Surrogate-model predictions

estimated r2SCAN+rVV10 run on CuGaO₂(011̄2)/ZnCl₂(100) interface finished: work of separation = 0.83 J/m²
estimated r2SCAN+rVV10 run on Fd-3m LaRh2(111) on R3m InSe(0001) (remark: this method failed a lab check: work of separation) finished: work of separation = 1.32 J/m²